Machine-learning estimates, not calculations

compound & method & remark & W$_{sep}$ [J/m2] \\
\hline
Ti$_3$InN(100)/Sr$_3$Sn$_2$O$_7$(100) & ML-r²SCAN+rVV10 & this method failed a lab check: work of separation & 1.57 \\
YSi(010)/BaMg$_2$Bi$_2$(0001) & ML-r²SCAN+rVV10 & this method failed a lab check: work of separation & 1.4 \\
R-3c GaF3(10-14) on C2/m BiSe2(100) & ML-r²SCAN+rVV10 & - & 0.72 \\
NiB(110)/VB$_2$(10$\bar{1}$2) & ML-r²SCAN+rVV10 & - & 4.37 \\
SrMg(110)/CaAg(010) & ML-r²SCAN+rVV10 & - & 0.93 \\
PtF$_4$(010)/Ba$_2$PCl(0001) & ML-r²SCAN+rVV10 & - & 2.04 \\
bcc W(110)/LaAsTe(100) & ML-r²SCAN+rVV10 & this method failed a lab check: work of separation & 2.09 \\
ScPt$_3$(110)/Ge(110) & ML-r²SCAN+rVV10 & this method failed a lab check: work of separation & 3.44 \\
Zn(0001) on TaB(101) (CrB structure) & ML-r²SCAN+rVV10 & this method has passed no lab check, and failed one on pairs that react & 2.67 \\
Nb$_3$Sn(110)/B(01$\bar{1}$2) & ML-r²SCAN+rVV10 & this method failed a lab check: work of separation & 4.48 \\
FeNi$_3$(111)/AlSb(111)A & ML-r²SCAN+rVV10 & this method failed a lab check: work of separation & 2.39 \\
Al(110)/PtTe$_2$(0001) & ML-r²SCAN+rVV10 & - & 0.76 \\
TiB$_2$(0001)/CaWO$_4$(001) & ML-r²SCAN+rVV10 & this method failed a lab check: work of separation & 2.56 \\
Pbam Ru5Si3(010) on P63/mmc Mg(0001) & ML-r²SCAN+rVV10 & - & 2.81 \\
LaCu$_2$(10$\bar{1}$1)/LaOCl(001) & ML-r²SCAN+rVV10 & this method failed a lab check: work of separation & 0.5 \\
Pm-3m LaPb3(110) on Fd-3m C(110) & ML-r²SCAN+rVV10 & this method failed a lab check: work of separation & 2.48 \\